Learned estimates of DFT results for materials that may not exist

ML-r2SCAN meta-GGA gives Cu₃W/a-SiO₂ (remark: a learned potential made the glass) an unrelaxed W_sep of 0.5 J/m².
ML-r2SCAN meta-GGA predicts that crystalline W₃Ta/a-SiO₂ (remark: a learned potential made the glass) has an unrelaxed W_sep of 2.1 J/m².
ML-r2SCAN meta-GGA predicts that BiSc on amorphous HfO2 with 2 O/nm² between them (remark: a learned potential made the glass) has an unrelaxed W_sep of 2.9 J/m².
ML-r2SCAN meta-GGA gives Re3Ba on amorphous ZrO2 (remark: a learned potential made the glass) an unrelaxed W_sep of 2.2 J/m².
ML-r2SCAN meta-GGA predicts that crystalline Ta₃Ru/a-ZrO₂, interfacial oxygen 7 nm⁻² (remark: a learned potential made the glass) has an unrelaxed W_sep of 3.0 J/m².
ML-r2SCAN meta-GGA predicts that IrTc/a-ZrO₂, interfacial oxygen 4.5 nm⁻² (remark: a learned potential made the glass) has an unrelaxed W_sep of 2.7 J/m².
ML-r2SCAN meta-GGA predicts that crystalline CrMo/a-Al₂O₃, interfacial oxygen 4.5 nm⁻² (remark: a learned potential made the glass) has an unrelaxed W_sep of 1.7 J/m².
ML-r2SCAN meta-GGA predicts that SrNb/a-ZrO₂ (remark: a learned potential made the glass) has an unrelaxed W_sep of 2.9 J/m².
ML-r2SCAN meta-GGA predicts that Ca3Nb on amorphous SiO2 (remark: a learned potential made the glass) has an unrelaxed W_sep of 3.1 J/m².
ML-r2SCAN meta-GGA gives NbLa on amorphous HfSiO4 (remark: a learned potential made the glass) an unrelaxed W_sep of 2.3 J/m².
ML-r2SCAN meta-GGA predicts that CaV/a-SiO₂ (remark: a learned potential made the glass) has an unrelaxed W_sep of 2.7 J/m².
ML-r2SCAN meta-GGA gives Hf₃Mg/a-Al₂O₃ (remark: a learned potential made the glass) an unrelaxed W_sep of 2.5 J/m².
ML-r2SCAN meta-GGA predicts that crystalline MoNbC2 on amorphous ZrO2 with 2 O/nm² between them (remark: a learned potential made the glass) has an unrelaxed W_sep of 3.2 J/m².
ML-r2SCAN meta-GGA gives FeRu on amorphous ZrO2 with 2 O/nm² between them (remark: a learned potential made the glass) an unrelaxed W_sep of 2.3 J/m².
ML-r2SCAN meta-GGA gives CuV on amorphous HfO2 (remark: a learned potential made the glass) an unrelaxed W_sep of 2.0 J/m².
ML-r2SCAN meta-GGA gives largely disordered Pb/a-HfSiO₄, interfacial oxygen 7 nm⁻² (remark: a learned potential made the glass) an unrelaxed W_sep of 2.0 J/m².